Surrogate-model predictions for known or invented materials (not calculations).

Within ML-r²SCAN, the (10-14) surface of Hf2ZnN [R-3m] is found to have a surface energy σ of 1.6 J m⁻².